# Surrogate-model predictions for possibly hypothetical materials (not first-principles results)

[ML-HSEsol] Cu8Mg4Ba4Se15Cl (No. 187): largest atom-resolved magnetic moment = 0.193 μB
[ML-r2SCAN+rVV10 shifted to the HSE06 gap] C8H18F6O6Au2S2 (No. 166): real part of the refractive index at 589 nm with the electric field perpendicular to c = 1.66
[ML-r2SCAN] Mg2TiZrO6 (R3): wavenumber of the most intense infrared band = 411 cm⁻¹
[ML-r2SCAN+rVV10 with HSE06 band edges] rhombohedral Bi2Te2S(0001)/tetragonal ScVO4(101) heterostructure: conduction band offset of Bi2Te2S with respect to ScVO4 = -1.92 eV
[ML-r2SCAN] Y2RuAl3In4 (P-4m2): atomic volume = 21.9 Å3/atom
[ML-r2SCAN with spin–orbit coupling] PbAgIrF6 (No. 163): conduction-band spin-splitting constant α = 0.0000 eV Å
[ML-r2SCAN] LaNiGa2Fe (No. 44): imaginary dielectric function ε2 (interband only) at 1 eV = 39.4
[ML-r2SCAN] Mg2Si2Al3 (No. 12): estimated energy gap including spin-orbit interaction = 0.00 eV
[ML-r2SCAN] Hf3Zn2Al3 (No. 193): g(EF) = 0.419 per eV per atom
[ML-r2SCAN+rVV10 with HSE06 band edges] Si8H8Ag2N8 (No. 14), substitutional C impurity at the N site (CN) (remark: further charges may be stable): transition level ε(0/-) measured down from the CBM = 2.36 eV
[ML-r2SCAN+U] Co2Pd2O7 (No. 227): phonon free energy at 1000 K = -196 meV per atom
[ML-r2SCAN+rVV10] CuP4S3Cl (No. 14): elastic modulus c11 = 34 GPa